ScWN3 in C2/c, neutral N vacancy, N-rich / ML-r2SCAN meta-GGA / ΔEf: 3.02 eV
GdMg6Ag4 in P-6m2, neutral Mg vacancy, Mg-rich / ML-r2SCAN meta-GGA / ΔEf: 1.09 eV
NASICON-type NaTi₂(AsO₄)₃, neutral point defect V_{As}, under arsenic-rich conditions / ML-r2SCAN meta-GGA / ΔEf: 8.59 eV
RuIrO4 in Cmmm, neutral O vacancy, O-rich / ML-r2SCAN meta-GGA / ΔEf: 3.95 eV
Mn₃Te₂Se₂ in C2/m, monoclinic, neutral point defect V_{Te}, under tellurium-rich conditions / ML-r2SCAN+rVV10 / ΔEf: 1.36 eV
CrAs in Pnma, neutral As vacancy, As-rich / ML-r2SCAN meta-GGA / ΔEf: 2.54 eV
Hf₂Ta₁₀In₂Ga in P3m1, trigonal, neutral point defect V_{Hf}, under hafnium-rich conditions / ML-r2SCAN meta-GGA / ΔEf: 2.96 eV
La4ZnTi3O12 in P-1, neutral O vacancy, O-rich / ML-r2SCAN meta-GGA / ΔEf: 5.86 eV
Fe₉Si in R3̄m, rhombohedral, neutral point defect V_{Si}, under silicon-rich conditions / ML-r2SCAN meta-GGA / ΔEf: 2.73 eV
Mg₁₆GaGe₁₅N₃₂ in P1, triclinic, neutral point defect V_{N}, under nitrogen-rich conditions / ML-r2SCAN meta-GGA / ΔEf: 0.15 eV
Fe₂Pt₈Al in C2/m, monoclinic, neutral point defect V_{Fe}, under iron-rich conditions / ML-r2SCAN meta-GGA / ΔEf: 1.50 eV
Cd₃In₄Hg₁₁Se₁₆ in P1, triclinic, neutral point defect V_{Se}, under selenium-rich conditions / ML-r2SCAN meta-GGA / ΔEf: 1.22 eV
ZnSr₂IrO₆ in I4/m, tetragonal, neutral point defect V_{O}, under oxygen-rich conditions / ML-r2SCAN meta-GGA / ΔEf: 2.92 eV
Pb₃Ru₃O₁₀ in I4̄m2, tetragonal, neutral point defect V_{O}, under oxygen-rich conditions / ML-r2SCAN meta-GGA / ΔEf: 0.66 eV
Sr3PN in P63/mmc, neutral N vacancy, N-rich / ML-r2SCAN meta-GGA / ΔEf: 2.82 eV
K₄UCr₂H₆Se₆S₄ in C2/m, monoclinic, neutral point defect V_{Se}, under selenium-rich conditions / ML-r2SCAN+rVV10 / ΔEf: 1.02 eV
HoMnCu4P3 in Pnma, neutral Cu vacancy, Cu-rich / ML-r2SCAN meta-GGA / ΔEf: 0.10 eV
Tl₂Zn₃Se₄ in Cmc2₁, orthorhombic, neutral point defect V_{Zn}, under zinc-rich conditions / ML-r2SCAN+rVV10 / ΔEf: 2.39 eV
MnPd₁₉ in P4/mmm, tetragonal, neutral point defect V_{Pd}, under palladium-rich conditions / ML-r2SCAN meta-GGA / ΔEf: 1.10 eV
SrYMg₆ in Amm2, orthorhombic, neutral point defect V_{Y}, under yttrium-rich conditions / ML-r2SCAN meta-GGA / ΔEf: 1.78 eV
CaBiO₂At in I4mm, tetragonal, neutral point defect V_{O}, under oxygen-rich conditions / ML-r2SCAN meta-GGA / ΔEf: 3.89 eV
HfO₂ in P4₂/mnm, tetragonal, neutral point defect V_{Hf}, under hafnium-rich conditions / ML-r2SCAN+U / ΔEf: 16.49 eV
ZnCO₃·5H₂O in P2₁/c, monoclinic, neutral point defect V_{C}, under carbon-rich conditions / ML-r2SCAN meta-GGA / ΔEf: 5.24 eV
ZrTiO₄ in I4₁/a, tetragonal, neutral point defect V_{O}, under oxygen-rich conditions / ML-r2SCAN meta-GGA / ΔEf: 5.93 eV